Estimates only: a machine-learned model predicted what each named method would give, and no value below is a calculation or measurement. Some random noise has been added.

Entry for an extra Mn atom between lattice sites adjacent to a single Hf interstitial in SiGe (F-43m): ML-estimated HSE06 complex binding energy (sum of the two neutral formation energies minus that of the neutral pair) = about 1.3 eV.
For a system consisting of a defect pair in wurtzite GaN with interstitial Cl next to Te substituting for N, the ML-estimated HSE06 binding energy (cost of moving the two defects far apart, all species neutral) is 2.1 eV.
Turning to a defect pair in Y2O3 (Ia-3) with an interstitial Ag atom next to Mo at an interstitial site, the ML-estimated HSE06 complex binding energy (sum of the two neutral formation energies minus that of the neutral pair) amounts to 0.4 eV.
The ML-estimated r2SCAN functional places the segregation energy for Pd3Sn (relaxed from COD 9004160) on SiGe(001) with the B_i defect at the interface (remark: an idealized interface) at about -2.1 eV.
Property: segregation energy (final minus initial energy as the dopant leaves the semiconductor interior for the best interface site); system: Ge on a host lattice site at the plane of contact between TaCr2 and Si(111) (remark: an idealized interface); ML-estimated r2SCAN value: about -0.2 eV.
With exchange and correlation described by ML-estimated HSE06, the neutral binding energy (referenced to the two isolated neutral defects, positive if pairing is favoured) for a substitutional N atom and an interstitial O atom side by side in Ge is 1.7 eV.
Modelling the 1NN complex of Ba at a site normally held by Si with the Zn interstitial in SiGe (F-43m) with ML-estimated HSE06, one finds that the pairing energy (isolated neutral defects minus neutral pair, positive if bound) is 2.91 eV.
